According to ML-DFT (r2SCAN), rhombohedral La2YSi9 in R-3m has a smallest principal plasma frequency of 3.6 eV.

At the ML-r2SCAN+U level, triclinic PbMn2(P2O7)2 in P-1 shows a universal anisotropic index of 1.4.

According to ML-DFT (PBEsol), CaMn4N3 in P4/mmm has an abs((N_↑ − N_↓)/(N_↑ + N_↓)) at E_F of 0 %.

At the ML-DFT (r2SCAN) level, orthorhombic FeRuP in Pnma shows a ρλ along the most favorable axis of 19 ×10⁻¹⁶ Ω m².

According to ML-DFT (r2SCAN), Ca2ThS4 in C2/m (at 300 K) has a percent of lattice heat conduction due to interband phonon tunneling of 3.

According to ML-DFT (r2SCAN), a neutral P vacancy defect in orthorhombic CoCrP in Pnma (phosphorus chemical potential at its upper limit) has a formation energy before relaxation of 4.0 eV.

At the ML-DFT (r2SCAN) level, rhombohedral CaAg9Bi2 in R-3m shows an interband contribution to ε_2 at 5 eV of 4.4.

At the ML-DFT (r2SCAN) level, hexagonal RbZr2Mn17GaAu2 in P63mc shows a mean sound velocity v_m of 2.9 km s⁻¹.

According to ML-DFT (r2SCAN), Sc2Ni3Rh6 in Cmm2 has an energetic preference for ferromagnetism over the lowest-lying alternative ordering of 4 meV per magnetic atom.

At the ML-DFT (r2SCAN) level, InNbO2 in P-6m2 shows a centroid of the phonon DOS of 310 1/cm.

According to ML-DFT (r2SCAN), LaPt4Ge in C2/m has a product of resistivity and electron mean free path along the least favourable axis of 28 ×10⁻¹⁶ Ω m².

According to ML-r2SCAN with HSE06 band edges, S vacancy in Li3Sr2US6 in C2/m (in the growth that favours it most) (remark: further charges may be stable) has a formation energy E_f of the defect with charge +2 for a Fermi level at the top of the valence band of -1.5 eV.

According to ML-DFT (r2SCAN), orthorhombic CaIrZnSc in Pmmm has a stiffness matrix element C11 of 123 GPa.

At the ML-DFT (r2SCAN) level, orthorhombic Y2PtZn5 in Cmcm shows a reflectivity (450 nm) of 52 %.

At the ML-r2SCAN+rVV10 shifted to the HSE06 gap level, triclinic C30H28W2O4S4 in P-1 shows a long-wavelength birefringence of 0.3.

At the ML-DFT (r2SCAN) level, hexagonal CuCd2S3 in P63/mcm shows a universal anisotropic index of 1.1.